CsRbSn2S3 [C2] | ML-r2SCAN+rVV10 | predicted band gap: 1.8 eV
Ca1 Co2 Y1 [P21/m] | ML-DFT-r2SCAN | ħω_p: 1.8 eV